Machine-learning estimates, not calculations

Crystal	Method	Remark	Result
cubic Cs₂TeCl₆(110)/post-perovskite CaPtO₃(110) interface	surrogate r2SCAN+rVV10	-	ideal work of separation (W_sep) 0.7 J/m²
delafossite PtCoO₂(0001)/hexagonal Nb₅N₆(101̄0) interface	surrogate r2SCAN+rVV10	-	ideal work of separation (W_sep) 5.7 J/m²
orthorhombic Ag₃Sn(100)/zinc-blende ZnTe(110) interface	surrogate r2SCAN+rVV10	this method failed a lab check: work of separation	ideal work of separation (W_sep) 0.7 J/m²
orthorhombic PtGe(011)/cubic PtAl(111) interface	surrogate r2SCAN+rVV10	-	ideal work of separation (W_sep) 2.9 J/m²
cubic LaCd(100)/monoclinic Gd₃BiO₃(100) interface	surrogate r2SCAN+rVV10	this method failed a lab check: work of separation	ideal work of separation (W_sep) 2 J/m²
I-42d CuInS2(110) on I4/mmm Sr2TiO4(001)	surrogate r2SCAN+rVV10	-	ideal work of separation (W_sep) 0.8 J/m²
B2 HoMg(110)/monoclinic Lu₂WO₆(001) interface	surrogate r2SCAN+rVV10	this method failed a lab check: work of separation	ideal work of separation (W_sep) 2.8 J/m²
B2 TiTc(100)/perovskite YScO₃(100) interface	surrogate r2SCAN+rVV10	this method failed a lab check: work of separation	ideal work of separation (W_sep) 2.2 J/m²
P4/nmm HfSiS(001) on Fm-3m Co2FeAl(111)	surrogate r2SCAN+rVV10	-	ideal work of separation (W_sep) 1.8 J/m²
bcc W(110)/fcc Ni(100) interface	surrogate r2SCAN+rVV10	-	ideal work of separation (W_sep) 5.3 J/m²
fcc Al(111)/α-Pa(110) interface	surrogate r2SCAN+rVV10	-	ideal work of separation (W_sep) 2.7 J/m²
hexagonal LaZn₅(0001)/cubic NaCl(110) interface	surrogate r2SCAN+rVV10	this method failed a lab check: work of separation	ideal work of separation (W_sep) 0.6 J/m²
tetragonal BaO₂(001)/tetragonal HgI₂(001) interface	surrogate r2SCAN+rVV10	-	ideal work of separation (W_sep) 0.3 J/m²
zinc-blende AlSb(100)/zinc-blende ZnTe(110) interface	surrogate r2SCAN+rVV10	-	ideal work of separation (W_sep) 0.7 J/m²
Ta(110) in contact with CaWO₄(112)	surrogate r2SCAN+rVV10	this method failed a lab check: a work of adhesion's change between two substrates	separation work 1.8 J/m²
Pm-3m VTc(110) on I4/m Nb4N5(100)	surrogate r2SCAN+rVV10	-	ideal work of separation (W_sep) 3.3 J/m²
fcc Ni(111)/trigonal Sc₂C(011̄1) interface	surrogate r2SCAN+rVV10	-	ideal work of separation (W_sep) 3.4 J/m²
C2/m CoGe(110) on Pm-3m TmTl(110)	surrogate r2SCAN+rVV10	-	ideal work of separation (W_sep) 2.7 J/m²
cubic Nb₃Pt(110)/cubic K₂Se(110) interface	surrogate r2SCAN+rVV10	this method failed a lab check: work of separation	ideal work of separation (W_sep) 1.3 J/m²
hexagonal Ta₃AlC₂(0001)/cubic CsF(100) interface	surrogate r2SCAN+rVV10	this method failed a lab check: work of separation	ideal work of separation (W_sep) 0.3 J/m²
P4/mmm NbRu(110) on Fm-3m TiN(100)	surrogate r2SCAN+rVV10	-	ideal work of separation (W_sep) 3 J/m²
fcc Co(110)/tetragonal Nb₅Ge₃(110) interface	surrogate r2SCAN+rVV10	-	ideal work of separation (W_sep) 4.7 J/m²
Cmcm ZrSi2(021) on I41/amd Sn(100)	surrogate r2SCAN+rVV10	-	ideal work of separation (W_sep) 1.3 J/m²
P4/mbm Nb3Si2(111) on I4/mcm Ta5Ge3(110)	surrogate r2SCAN+rVV10	-	ideal work of separation (W_sep) 4.4 J/m²
tetragonal Bi₂O₂Se(101)/rhombohedral NiCl₂(0001) interface	surrogate r2SCAN+rVV10	-	ideal work of separation (W_sep) 0.3 J/m²
rhombohedral HgIn(011̄2)/bcc W(100) interface	surrogate r2SCAN+rVV10	-	ideal work of separation (W_sep) 2.9 J/m²
Cmcm YGe(001) on Pm-3m NbO(100)	surrogate r2SCAN+rVV10	-	ideal work of separation (W_sep) 2.5 J/m²
hexagonal LaGa₂(0001)/cubic YZn(100) interface	surrogate r2SCAN+rVV10	-	ideal work of separation (W_sep) 3.2 J/m²
Pm-3n V3Ge(100) on I4/mmm TiAl3(101)	surrogate r2SCAN+rVV10	-	ideal work of separation (W_sep) 3.8 J/m²
tetragonal LaOBr(001)/rock-salt LiF(100) interface	surrogate r2SCAN+rVV10	-	ideal work of separation (W_sep) 0.2 J/m²
C15 HfMo₂(111)/hexagonal Tb(0001) interface	surrogate r2SCAN+rVV10	-	ideal work of separation (W_sep) 3.9 J/m²
C40 TaGe₂(0001)/chalcopyrite MgGeAs₂(001) interface	surrogate r2SCAN+rVV10	this method failed a lab check: work of separation	ideal work of separation (W_sep) 1.7 J/m²